ML estimates for materials that may not exist (not first-principles results):

Calculations on Ba migration by the vacancy mechanism in BaNaNp5S9 [F-43m] (charge: 2, path: the easiest) with ML-HSE06 on a learned potential's paths yield a migration barrier of 1.34 eV. With ML-r2SCAN+rVV10, we obtain for rhombohedral BaSiF<sub>6</sub> (10-10) with a ζ-Fe2N-type W<sub>2</sub>C (010) overlayer, lattice match 2 (remark: this method failed a lab check) a separation work of 0.61 J/m^2.